Surrogate-model predictions for known or invented materials.

## monoclinic Se10H12Zn6O6 (space group #14)
ML-r2SCAN+rVV10 results
predicted band gap: 2.48 eV

## In0.5Ga0.5P/In0.875Ga0.125P on GaSb(001)
ML-HSE06 + SOC results
remark: this method failed a lab check
electron barrier from the first layer into the second: -0.04 eV

## rhombohedral Nd3Y3UO12 (space group #148)
ML-r2SCAN results
bulk modulus: 154 GPa

## a-Al–Fe–N (47 at.% Al, 25 at.% Fe and 28 at.% N)
ML-r2SCAN results
remark: a learned potential made the glass
formation energy: -0.48 eV/atom

## a-ZrO2–AuSi interface
ML-r2SCAN results
remark: a learned potential made the glass; this method failed a lab check
effective work function: 4.07 eV

## a-Ta–Sb–S (40 at.% Ta, 37 at.% Sb and 23 at.% S)
ML-r2SCAN+rVV10 results
remark: a learned potential made the glass
formation energy: -0.28 eV/atom

## tetragonal PtMnS4 (space group #91), (210) surface plane
ML-r2SCAN+rVV10 results
surface energy: 0.88 J/m²

## rhombohedral YOF (space group #166), iridium dopant on an yttrium site (Ir(Y))
ML-HSE06 results
remark: further charges may be stable
transition level above valence band (0/-1): 3.80 eV

## tetragonal FeCrO4 (space group #109)
ML-r2SCAN+U+rVV10 results
predicted band gap: 0.03 eV

## ScCoB3O7 (space group Pnma), at 300 K
ML-r2SCAN+U results
isotopically pure lattice thermal conductivity: 9.4 W/(m K)

## ZnSe/GaAs1−xSbx (x = 0.8125) heterojunction, pseudomorphic on InAs(110)
ML-HSE06 + SOC results
remark: this method failed a lab check
electron barrier from the first layer into the second: 0.32 eV

## monoclinic K3Ca2Sn2S8Cl7 (space group #12)
ML-r2SCAN+rVV10 results
mean electron effective mass: 2.00 electron masses